Learned estimates of DFT results

monoclinic La$_{3}$OAsSe$_{2}$ (C2/m, no. 12) by ML-DFT-r2SCAN => predicted ∂E$_{g}$/∂(ln V) 2.24 eV
rhombohedral Ba$_{2}$BiSbO$_{6}$ by ML-DFT-r2SCAN => predicted ∂E$_{g}$/∂(ln V) -2.64 eV
cubic Mg$_{2}$TaLaO$_{6}$ (Fm$\bar{3}$m, no. 225) by ML-DFT-r2SCAN => predicted ∂E$_{g}$/∂(ln V) -1.47 eV
monoclinic MnLa$_{2}$S$_{4}$O$_{16}$ (P2$_{1}$/c, no. 14) by ML-r2SCAN+U => predicted ∂E$_{g}$/∂(ln V) -1.87 eV
monoclinic SnTe$_{2}$F$_{10}$ (C2/c, no. 15) by ML-r2SCAN+rVV10 => predicted ∂E$_{g}$/∂(ln V) 1.15 eV
tetragonal Al$_{2}$BiS$_{4}$ (I$\bar{4}$, no. 82) by ML-DFT-r2SCAN => predicted ∂E$_{g}$/∂(ln V) 0.63 eV
Y2OSe2 (P21/c) by ML-DFT-r2SCAN => predicted ∂E$_{g}$/∂(ln V) 1.46 eV
cubic Dy$_{2}$CdTe$_{4}$ (Fd$\bar{3}$m, no. 227) by ML-r2SCAN+rVV10 (remark: 4f levels left out) => predicted ∂E$_{g}$/∂(ln V) 1.79 eV
CsYHgTe3 (P21) by ML-r2SCAN+rVV10 => predicted ∂E$_{g}$/∂(ln V) 1.21 eV
monoclinic FeSi$_{2}$B$_{2}$Se$_{3}$S$_{4}$ (P2$_{1}$/c, no. 14) by ML-DFT-r2SCAN => predicted ∂E$_{g}$/∂(ln V) 0.58 eV
orthorhombic Rb$_{2}$KTe$_{3}$ (Pbam, no. 55) by ML-r2SCAN+rVV10 => predicted ∂E$_{g}$/∂(ln V) 0.50 eV
orthorhombic BaSiN$_{2}$ (Cmce, no. 64) by ML-DFT-r2SCAN => predicted ∂E$_{g}$/∂(ln V) -1.87 eV
rhombohedral Al$_{31}$VO$_{48}$ (R3, no. 146) by ML-DFT-r2SCAN => predicted ∂E$_{g}$/∂(ln V) 0.08 eV
Ti2AsS10 (P21212) by ML-r2SCAN+rVV10 => predicted ∂E$_{g}$/∂(ln V) 0.65 eV
orthorhombic P$_{4}$S$_{3}$ (Pnma, no. 62) by ML-r2SCAN+rVV10 => predicted ∂E$_{g}$/∂(ln V) 2.46 eV
monoclinic Y$_{4}$O$_{4}$Se$_{3}$ (P2$_{1}$, no. 4) by ML-DFT-r2SCAN => predicted ∂E$_{g}$/∂(ln V) -1.07 eV
ZnAl3GeN5 (P2221) by ML-DFT-r2SCAN => predicted ∂E$_{g}$/∂(ln V) -7.26 eV
orthorhombic Li$_{3}$La$_{2}$(BO$_{3}$)$_{3}$ (Amm2, no. 38) by ML-DFT-r2SCAN => predicted ∂E$_{g}$/∂(ln V) -3.13 eV
monoclinic TiGa$_{2}$InS$_{6}$ (C2/c, no. 15) by ML-DFT-r2SCAN => predicted ∂E$_{g}$/∂(ln V) 0.50 eV
Ba2Nb4ZnB4S15 (P21) by ML-DFT-r2SCAN => predicted ∂E$_{g}$/∂(ln V) 0.58 eV
monoclinic Pb$_{8}$H$_{12}$Br$_{2}$Te (C2/c, no. 15) by ML-r2SCAN+rVV10 => predicted ∂E$_{g}$/∂(ln V) 1.99 eV
LuScZnS4 (P3m1) by ML-DFT-r2SCAN => predicted ∂E$_{g}$/∂(ln V) 2.46 eV
orthorhombic YCdScTe$_{4}$ (Imma, no. 74) by ML-r2SCAN+rVV10 => predicted ∂E$_{g}$/∂(ln V) 1.75 eV
tetragonal GeS$_{2}$ (P4$_{2}$/nmc, no. 137) by ML-r2SCAN+rVV10 => predicted ∂E$_{g}$/∂(ln V) -0.99 eV